# Approximate values from a learned model

BaLaGdYGe6 in P21/m
functional: ML-r2SCAN
absorption of a small sphere in water (400 to 700 nm): 14 μm²/μm³

tetragonal BiCuLi in I-4
functional: ML-r²SCAN+rVV10
absorption of a small sphere in water (400 to 700 nm): 15 μm²/μm³

hexagonal GaTi6Sb2 in P-62m
functional: ML-r2SCAN
absorption of a small sphere in water (400 to 700 nm): 15 μm²/μm³

trigonal Ga2W3LaC2 in P3m1
functional: ML-r2SCAN
absorption of a small sphere in water (400 to 700 nm): 13 μm²/μm³